| Crystal | Space group | System | Theory | Remark | Formation energy with Fermi level in mid gap [eV] |
|---|---|---|---|---|---|
| Mg3MoN4 | Pmn21 | interstitial Co, in the growth that favours it most | ML-r²SCAN with HSE06 band edges | further charges may be stable | 3.37 |